Surrogate-model predictions

1. monoclinic HfO2 in P21/c, Si on O's site next to interstitial F: ML-predicted hybrid DFT (HSE06) E_bind (energy released on pairing) for Si_O⁰ + F_i⁻ -> (Si_O-F_i)⁻ 1.49 eV
2. h-boron nitride in P63/mmc, H_i-K_B: ML-hybrid DFT (HSE06) E_bind (energy released on pairing) for K_B⁻ + H_i⁺ -> (K_B-H_i)⁰ 3.99 eV
3. InGaZnO4 in P2/m, Na on Zn's site next to Sn on In's site, an ordered alloy: ML-estimated hybrid DFT (HSE06) E_bind (energy released on pairing) for neutral defects 2.96 eV
4. wurtzite aluminium nitride in P63mc, Se_N-Ga_Al: estimated hybrid DFT (HSE06) E_bind (energy released on pairing) for Ga_Al⁰ + Se_N³⁺ -> (Ga_Al-Se_N)³⁺ 0.24 eV
5. beta-gallium sesquioxide in C2/m, Ta_Ga-La_Ga: ML-hybrid DFT (HSE06) E_bind (energy released on pairing) for La_Ga⁰ + Ta_Ga²⁺ -> (La_Ga-Ta_Ga)²⁺ 0.2 eV
6. diamond-cubic Ge in Fd-3m, interstitial H next to interstitial Ni: surrogate hybrid DFT (HSE06) E_bind (energy released on pairing) for H_i⁻ + Ni_i⁰ -> (H_i-Ni_i)⁻ 0.58 eV
7. θ-Al2O3 in C2/m, interstitial Co next to interstitial Li: estimated hybrid DFT (HSE06) E_bind (energy released on pairing) for Fermi level at the conduction band minimum 0.76 eV
8. wurtzite gallium mononitride, Na_i-C_Ga: estimated hybrid DFT (HSE06) E_bind (energy released on pairing) for C_Ga⁺ + Na_i⁺ + 2 e⁻ -> (C_Ga-Na_i)⁰ 0.99 eV
9. calcium difluoride (CaF2) in Fm-3m, H_i-S_F: ML-estimated hybrid DFT (HSE06) E_bind (energy released on pairing) for neutral defects 4.55 eV
10. hafnon (hafnium(IV) silicate), P_Si-Ba_Hf: ML-hybrid DFT (HSE06) E_bind (energy released on pairing) for Ba_Hf⁺ + P_Si⁺ -> (Ba_Hf-P_Si)²⁺ 0.09 eV
11. rutile SnO2 in P42/mnm, Ga on Sn's site next to interstitial Li: surrogate hybrid DFT (HSE06) E_bind (energy released on pairing) for neutral defects 2.88 eV
12. zinc-blende GeSi, Mg_Si-Al_Ge, chemically ordered alloy: estimated hybrid DFT (HSE06) E_bind (energy released on pairing) for Fermi level at the valence band maximum 0.6 eV
13. monoclinic zirconium(IV) oxide, Co_i-Sr_Zr: surrogate hybrid DFT (HSE06) E_bind (energy released on pairing) for Sr_Zr²⁻ + Co_i⁰ -> (Sr_Zr-Co_i)²⁻ 0.37 eV
14. 2H-tungsten(IV) selenide in P63/mmc, Fe_i-Hf_W: ML-predicted hybrid DFT (HSE06) E_bind (energy released on pairing) for neutral defects 2.71 eV
15. wurtzite beryllium monoxide, Cl_O-Ca_Be: ML-hybrid DFT (HSE06) E_bind (energy released on pairing) for Ca_Be²⁻ + Cl_O⁻ -> (Ca_Be-Cl_O)³⁻ 1.4 eV
16. zinc-blende CdTe in F-43m, F on Te's site next to a vacancy of Te: ML-predicted hybrid DFT (HSE06) E_bind (energy released on pairing) for F_Te⁺ + V_Te²⁺ -> (F_Te-V_Te)³⁺ -0.13 eV
17. zinc-blende gallium monoarsenide, Zr_Ga-Li_Ga: ML-estimated hybrid DFT (HSE06) E_bind (energy released on pairing) for Fermi level at the conduction band minimum 0.66 eV
18. alpha-quartz silicon(IV) oxide, H_i-V_Si: ML-predicted hybrid DFT (HSE06) E_bind (energy released on pairing) for V_Si³⁻ + H_i⁺ -> (V_Si-H_i)²⁻ 5.19 eV
19. 3C-SiC in F-43m, Ge on C's site next to Zn on Si's site: surrogate hybrid DFT (HSE06) E_bind (energy released on pairing) for Ge_C⁺ + Zn_Si⁰ -> (Ge_C-Zn_Si)⁺ 1.47 eV
20. cubic indium monophosphide in F-43m, O_i-Cl_P: estimated hybrid DFT (HSE06) E_bind (energy released on pairing) for Fermi level in the middle of the gap 0.23 eV
21. α-quartz germanium(IV) oxide in P3121, Ti_Ge-Ca_Ge: ML-predicted hybrid DFT (HSE06) E_bind (energy released on pairing) for Fermi level at the conduction band minimum 0.17 eV
22. cubic diamond (carbon), Cr_i-Y_C: ML-predicted hybrid DFT (HSE06) E_bind (energy released on pairing) for Y_C⁰ + Cr_i⁺ -> (Y_C-Cr_i)⁺ 3.94 eV
23. rhombohedral LaAlO3 in R-3c, Fe on La's site next to a vacancy of La: ML-hybrid DFT (HSE06) E_bind (energy released on pairing) for Fe_La²⁺ + V_La⁰ -> (Fe_La-V_La)²⁺ 0.62 eV
24. hafnium zirconate (HfZrO4) in Pc, Li_i-N_O, chemically ordered alloy: surrogate hybrid DFT (HSE06) E_bind (energy released on pairing) for neutral defects 3.75 eV